Estimates, from a fitted model

Columns: ML-estimated energy gap [electronvolts]; ML-estimated formation enthalpy [eV per atom]; ML-estimated Debye temperature [K]; ML-estimated shear modulus [GPa]; ML-estimated melting point [kelvins]
Co2GeSe2Te2 0.49 -0.30 218 25.4 998
Co$_{2}$La$_{2}$O$_{3}$Te$_{2}$ 1.24 -2.08 248 35.4 1662
CsZnAsS$_{3}$ 2.71 -0.86 184 11.1 883
Co$_{0.29}$Ni$_{0.71}$CO$_{3}$ (R$\bar{3}$) 3.84 -1.47 574 61 1280
Ag$_{3}$Ga$_{3}$GeSe$_{8}$ 1.87 -0.49 200 18.0 1044
SrSb$_{4}$O$_{7}$ 3.15 -1.82 244 19.7 1128
cerium praseodymium sulfide (Ce$_{1.96}$Pr$_{0.04}$S$_{3}$) 1.42 -2.42 286 35.0 2128
Be$_{8.007}$Ge$_{2.043}$Bi$_{7.949}$S$_{0.15}$Se$_{23.85}$ 0.99 -0.52 198 18.8 1112
potassium terbium telluride (KTbTe$_{2}$) 2.23 -1.59 187 18.3 1577
Ba$_{2}$In$_{0.96}$Sc$_{0.04}$TaO$_{6}$ 4.23 -3.05 440 89 2385
thallium lead calcium iodide (Tl$_{4}$Pb$_{0.3}$Ca$_{0.7}$I$_{6}$) 2.50 -0.82 105 7.7 695
barium calcium copper oxide (Ba$_{0.05}$Ca$_{1.95}$CuO$_{3}$) 1.72 -2.46 524 71 2076
Bi$_{1.7}$In$_{0.3}$Te$_{2}$Se 0.34 -0.26 161 18.5 893
NaBr$_{0.7}$F$_{0.3}$ 7.13 -2.14 261 14.8 1010
HoSb$_{0.2}$Ta$_{0.8}$O$_{4}$ 4.63 -3.40 411 75 2168
Li9Al3As8O29 5.37 -2.13 482 36.6 1128
Eu$_{2}$GeO$_{4}$ 2.32 -2.87 332 40.5 1788
BiSeCl 1.52 -0.67 149 12.7 804
nickel europium iodide (Ni$_{0.4}$Eu$_{0.6}$I$_{2}$) 2.10 -1.27 122 8.7 876
Si$_{0.96}$Ge$_{0.04}$ 1.07 -0.05 598 61 1538
RbHS 4.42 -0.90 175 7.0 591
Mg$_{10}$(PO$_{4}$)$_{6}$(OH)$_{2}$ 7.73 -2.89 639 56 1483
K$_{3}$Nb$_{2}$AsS$_{11}$ 2.06 -0.91 223 11.3 919
LaTbV$_{2}$Se$_{2}$S$_{6}$ (I4$_{1}$/amd) 1.39 -1.42 245 20.6 1371
PtP$_{0.8}$As$_{1.2}$ 0.41 -0.66 396 108 1602
GeBi$_{3}$SbSe$_{7}$ 0.49 -0.31 182 21.2 904
Ba$_{2.4}$Eu$_{0.6}$N$_{0.94}$O$_{0.04}$Bi 0.60 -1.07 158 19.6 1377
Sr$_{2}$MnCu$_{2}$S$_{2}$O$_{2}$ 1.95 -1.80 285 41.5 1527
Nd$_{2}$SiS$_{5}$ 2.74 -1.85 304 32.3 1638
TcTe$_{2}$RuS$_{2}$ 0.49 -0.48 277 41.4 1335
O$_{1.9174}$Sc$_{0.16}$Zr$_{0.84}$ 5.17 -3.79 577 88 2391
Cu$_{2}$BeGe$_{0.6}$Si$_{0.4}$S$_{4}$ 2.58 -0.65 407 41.8 1325